# A fitted model's guesses for real and hypothetical materials

crystal & symmetry & system & functional & remark & result \\
\hline
Mg$_3$BeS$_4$ & I$\bar{4}$2m & Be_Mg + Mg_Be antisite pair, charge: 0 & ML-r²SCAN & - & antisite pair formation energy (nearby sites) 0.2 eV \\
a-ZrO$_2$/Cu$_3$Os interface & - & - & ML-r²SCAN & a learned potential made the glass; this method failed a lab check & EWF 4.1 eV \\
ZrMo$_4$ (40$\bar{1}$) & C2/m & - & ML-r²SCAN & - & surface energy σ 2.8 J m-2 \\
BiScO$_3$/AgNbO$_3$ heterojunction, coherently strained to (001)-oriented SrSnO$_3$ & - & - & an ML model of a dielectric-dependent hybrid with spin–orbit coupling & this method failed a lab check & conduction band discontinuity ΔE$_c$ (positive if higher in AgNbO$_3$) -1.2 eV \\
BaCu3InS4 & Ama2 & - & ML-HSE06 & - & static dielectric constant 12 \\
Zr$_2$Rh$_3$Al$_4$ (101) & Cmce & - & ML-r²SCAN & - & workfunction 4.3 eV \\
Mg$_2$NiAu & P4/mmm & - & ML-r²SCAN & - & Drude plasma energy ħΩ_p 6.9 eV \\
amorphous Zr65Al35 oxynitride with 15% N & - & - & ML-r2SCAN with HSE06's shift & a learned potential made the glass; this method failed a lab check & estimated optical band gap E$_g$ from the Tauc plot 4.0 eV \\
amorphous Si68B15Al9Zn8 oxide & - & - & ML-r2SCAN+rVV10 & a learned potential made the glass & mass per unit volume 2.3 g cm⁻³ \\
Ca$_3$V$_2$O$_7$ & Cmc2$_1$ & - & ML-r2SCAN+U & - & bulk modulus K 159 GPa \\
C$_4$H$_4$BrN$_2$O$_3$Rb & P2$_1$/c & - & ML-r²SCAN & - & high-frequency dielectric constant ε$_∞$ 2.6 \\
Fe (110)/Sr-ended SrZrO$_3$ (101) (orthorhombic perovskite structure) & - & - & ML-r2SCAN+rVV10 & this method failed a lab check & W$_{sep}$ 1.3 J m-2 \\
KHf2Sb2O & P4/mbm & - & ML-r²SCAN & - & ΔE$_f$ -1.4 eV atom⁻¹ \\
Sc$_7$As$_2$Se$_2$ (011) & Imm2 & - & ML-r2SCAN+rVV10 & - & surface energy σ 1.2 J m-2 \\
LaGaO$_3$/K$_{0.5}$Na$_{0.5}$Ta$_{0.5}$Nb$_{0.5}$O$_3$ heterojunction, coherently strained to (001)-oriented LaScO$_3$ & - & - & an ML model of a dielectric-dependent hybrid with spin–orbit coupling & this method failed a lab check & conduction band discontinuity ΔE$_c$ (positive if higher in K$_{0.5}$Na$_{0.5}$Ta$_{0.5}$Nb$_{0.5}$O$_3$) -1.9 eV \\
Ca$_3$Tl$_2$Cl$_3$F$_5$ & F$\bar{4}$3m & - & ML-r2SCAN+rVV10 & - & conduction-band effective mass 0.9 mₑ \\
Sr$_2$CePa$_2$CuH$_2$Cl$_{20}$ & C2/c & - & ML-r2SCAN+rVV10 & - & ΔE$_f$ -2.1 eV atom⁻¹ \\
InAsTe$_3$ (101) & P2$_1$/c & - & ML-r²SCAN & - & ionization potential (IP) 5.2 eV \\
SrHf$_x$Sn$_{1-x}$O$_3$ (x = 0.25)/AgNbO$_3$ heterojunction, coherently strained to (001)-oriented KSbO$_3$ & - & - & an ML model of a dielectric-dependent hybrid with spin–orbit coupling & this method failed a lab check & conduction band discontinuity ΔE$_c$ (positive if higher in AgNbO$_3$) -1.9 eV \\
Ge$_2$TeSe & Pm & point defect Se$_\text{Ge}$, defect formation energy minimized over growth conditions & ML-r2SCAN+rVV10 with HSE06 band edges & further charges may be stable & formation energy with the Fermi level at midgap 0.7 eV \\
NaCd$_2$AlTe$_4$ (001) & I$\bar{4}$2m & - & ML-r²SCAN & - & surface energy σ 0.3 J m-2 \\
BaNa$_2$Se$_6$ & Cmce & point defect As$_\text{Se}$ & ML-r2SCAN with HSE06 band edges & further charges may be stable & transition level ε(0/−) measured from the VBM 1.0 eV \\
Pm$\bar{3}$m NdZn (110) contact to P$\bar{3}$m1 Sc$_2$O$_3$ (01$\bar{1}$1), fit 3 & - & - & ML-r2SCAN+rVV10 with HSE06 band edges & this method failed a lab check; 4f levels left out & Schottky barrier to the conduction band 1.2 eV \\
NaCrGeS$_3$ & P2$_1$/m & - & ML-HSE06 & - & estimated bandgap 1.6 eV \\
AlGa$_2$B$_{19}$N$_{16}$ & P$\bar{3}$m1 & - & ML-r²SCAN & - & ΔE$_f$ -1.1 eV atom⁻¹ \\
ZrSiTe/single-layer MoS$_2$ & - & - & ML-r2SCAN+rVV10 with HSE06 band edges & this method failed a lab check & Schottky barrier to the conduction band 0.8 eV \\
CuSrPt2O6 & P31m & - & ML-HSE06 & - & estimated bandgap 2.5 eV \\
YRh/GaP (001) Schottky contact & - & - & ML-r2SCAN with HSE06 band edges & this method failed a lab check & Schottky barrier to the conduction band 0.9 eV \\
amorphous Si$_{0.31}$P$_{0.23}$Hf$_{0.24}$Al$_{0.22}$O$_{2.005}$ & - & - & ML-r2SCAN+rVV10 & a learned potential made the glass & E-modulus 78 GPa \\
Ti (0001)/Sc$_2$Si$_2$O$_7$ (110) (thortveitite structure) & - & - & ML-r2SCAN+rVV10 & this method failed a lab check & W$_{sep}$ 2.1 J m-2 \\
amorphous Ga$_{0.06}$Sn$_{0.04}$Se$_{0.9}$ & - & - & ML-r2SCAN+rVV10 & a learned potential made the glass & mass per unit volume 4.4 g cm⁻³ \\
In$_x$Ga$_{1-x}$N (x = 0.125)/ZnO heterojunction, coherently strained to (10$\bar{1}$0)-oriented ZnO & - & - & ML-HSE06 with spin–orbit coupling & this method failed a lab check & valence band discontinuity ΔE$_v$ (positive if higher in In$_{0.125}$Ga$_{0.875}$N) 0.0 eV \\